ML-HSE06 predicts that Bi₁₇Ag₁₂Al₃Sr₆K₁₀ (space group P4/mmm) has an estimated band-gap energy of 0.00 eV.

ML-HSE06 predicts that Sc₈Hf₃Ca₃N₉ (space group Cmmm) has an estimated band-gap energy of 0.00 eV.

ML-HSE06 predicts that Ga₂O (space group Pnnm) has an estimated band-gap energy of 0.00 eV.

ML-GW (G₀W₀@r2SCAN) predicts that PdLa₂BaO₅ (space group P4/mbm) has an estimated band-gap energy of 4.37 eV.

ML-HSE06 predicts that GaSrN (space group P4/nmm) has an estimated band-gap energy of 0.00 eV.

ML-HSE06 predicts that Pt₄NiCuCo₈O₄ (space group P2₁/m) has an estimated band-gap energy of 0.00 eV.

ML-HSE06 predicts that Al5O4F8 (space group Cmmm) has an estimated band-gap energy of 3.85 eV.

ML-HSE06 gives WMnCu₂Te₅ (space group P4̄2₁m) an estimated band-gap energy of 0.98 eV.

ML-HSE06 gives AgInW2O8 (space group P1) an estimated band-gap energy of 3.40 eV.

ML-HSE06 predicts that In3B3Mo2S13 (space group R-3) has an estimated band-gap energy of 1.23 eV.

ML-HSE06 predicts that GaTiSc₂N (space group P4/mmm) has an estimated band-gap energy of 0.00 eV.

ML-HSE06 predicts that GaTaSc₄Sr₂O₁₂ (space group C2/c) has an estimated band-gap energy of 5.41 eV.